ML-r²SCAN predicts that Hf4GaIn2Sb (P-6m2) has a plasma frequency of 3.10 eV.
ML-HSE06 + SOC predicts that the InxGa1−xAs (x = 0.125)/GaP1−xSbx (x = 0.75) heterojunction on a (001) InP substrate (remark: this method failed a lab check) has an electron barrier from the first layer into the second of 0.62 eV.
ML-DD-RSH-CAM gives a Si monovacancy in ordered Ge0.3125Si0.6875 (P1) (remark: further charges may be stable) a transition level above valence band (+1/0) of 0.13 eV.
ML-r²SCAN gives Si15CS32 (I-4) (temperature: 300) a mean lattice thermal conductivity with one isotope of each element at 300 K by the Boltzmann equation in r2SCAN of 2.51 W/(m K).
ML-r²SCAN+rVV10 gives a film of Fm-3m ZrC(100) on Ia-3 Mg3P2(110) (remark: this method failed a lab check) a work of separation of 1.04 J/m².
ML-HSE06 + SOC gives In0.375Al0.625As0.625Sb0.375/In0.9375Ga0.0625As on GaSb(001) (remark: this method failed a lab check) an electron barrier from the first layer into the second of -0.93 eV.
ML-r²SCAN gives the (211) surface of Rh2ZrIn (Fm-3m) a surface energy of 1.74 J/m².
ML-HSE06 on a learned potential's paths gives Hg hopping between interstitial positions in HgO (mercury monoxide) (Fm-3m) (ion charge: 2, path: the easiest) a migration barrier of 0.13 eV.
ML-r²SCAN gives BiYb3Te2 (P4/nmm) a resistivity at 300 K of 37.0 μΩ cm.
ML-r²SCAN gives amorphous Al29Hf28Ti23La20 oxide (remark: a learned potential made the glass) a static dielectric constant of 18.8.
ML-r²SCAN with HSE06's shift gives amorphous aluminum yttrium silicon oxide (Y/(Al+Y+Si) = 0.3, Si/(Al+Y+Si) = 0.09) (remark: a learned potential made the glass; this method failed a lab check) a predicted Tauc gap of 5.90 eV.
ML-r²SCAN gives a neutral Zr monovacancy in Zr4CO (P2/m) (Zr-rich limit) a formation energy of 3.35 eV.